Estimated by a model fitted to DFT

At the ML-estimated r2SCAN+rVV10 level, the interface between Ir(001) and OsO₂(110) (remark: this method has passed no lab check, and failed one on pairs that react) shows a W_sep of 2.74 J m-2.
At the ML-estimated r2SCAN+rVV10 level, Li₂Se(110) (Fm3̄m) covered by Na₃P(0001) (P6₃/mmc) shows a W_sep of 0.49 J m-2.
According to ML-estimated r2SCAN+rVV10, the interface between Al(111) and N-terminated Ta₂N(0001) (remark: this method has passed no lab check, and failed one on pairs that react) has a W_sep of 2.11 J m-2.
According to ML-estimated r2SCAN+rVV10, Ta₂Ni(211) (I4/mcm) covered by Zr₅Al₃C(101̄1) (P6₃/mcm) has a W_sep of 4.25 J m-2.
At the ML-estimated r2SCAN+rVV10 level, the interface between Sb(0001) and SnO₂(100) (remark: this method failed a lab check: a work of adhesion's change between two substrates) shows a W_sep of 0.46 J m-2.
According to ML-estimated r2SCAN+rVV10, CuGaO₂(011̄2) (R3̄m) covered by Mg(0001) (P6₃/mmc) (remark: this method failed a lab check: work of separation) has a W_sep of 0.91 J m-2.
According to ML-estimated r2SCAN+rVV10, Ba₃In₂O₆(001) (I4/mmm) covered by ZrC(100) (Fm3̄m) (remark: this method failed a lab check: work of separation) has a W_sep of 0.96 J m-2.
At the ML-estimated r2SCAN+rVV10 level, Y₂BiO₂(101) (I4/mmm) covered by ZrB₁₂(100) (Fm3̄m) shows a W_sep of 1.81 J m-2.